Estimated by a model fitted to DFT

{"compound": "HfO2", "space_group": "Pca21", "system": "Sc_Hf-Ni_i complex", "method": "estimated HSE06", "remark": "shallow levels aren't counted", "transition level above valence band (+1/0) [eV]": 2.59}